Machine-learning estimates for materials that may not exist (not calculations)

K4NaLi3Be8F24 (C2/c); ML-r²SCAN; formation energy: -3.43 eV per atom
Mg0.64Ti0.36O1.13N0.15 glass; ML-r2SCAN+rVV10 (remark: a learned potential made the glass); elastic modulus: 127 GPa
La2Pd2O5 (P4_2/m), Sc_{La}; ML-r2SCAN with HSE06 band edges (remark: further charges may be stable); (0/−1) acceptor level above the valence band: 2.64 eV
β-Al0.25In0.25Ga1.5O3/β-AlIn0.25Ga0.75O3 on β-Al1.5In0.5O3(010); an ML model of a dielectric-dependent hybrid + spin-orbit coupling (remark: this method failed a lab check); valence band offset Ev(first layer) − Ev(second layer): 0.11 eV
film of SrGe on AlSb(001); ML-r2SCAN with HSE06 band edges (remark: this method failed a lab check); electron barrier height: 0.69 eV
Ca7MnSi24O48 (Cmmm); ML-HSE; predicted band gap: 3.33 eV
C10H10O2Se6Zn (C2/c); ML-r2SCAN+rVV10; electron effective mass m*: 2.68 m_e
Ca2PtSi3 (Fmmm); ML-r2SCAN, quasi-harmonic to first order; r²SCAN orientation-averaged coefficient of linear thermal expansion at 300 K: 10.9 ppm/K
C2Ni3 (Immm), (C_Ni + Ni_C) defect complex, charge: 0; ML-r²SCAN; swap energy ΔE_swap for two nearby atoms: 3.49 eV
HfO2-TiO2-SiO2 glass (molar ratio 44:29:27); ML-r2SCAN with HSE06's shift (remark: a learned potential made the glass; this method failed a lab check); predicted Tauc bandgap Eg: 4.39 eV
NaZnSiO2(BO3) (I4); ML-r²SCAN; electron effective mass m*: 0.51 m_e
SrPd3Bi2 (C2/m), (31-2) facet; ML-r²SCAN; workfunction: 3.86 eV
film of NbH2 on InGaAs2(001); ML-r²SCAN; interfacial energy: 1.00 J m-2
Mg3SiRh2Se6O20 (P2_1); ML-r²SCAN; mh*: 10.4 m_e
Re in Mo at 700 K; ML-r²SCAN; Gibbs free energy of grain boundary segregation: -0.29 eV
V4SiTe4 (Pbam); ML-r2SCAN+rVV10; predicted band gap: 0.00 eV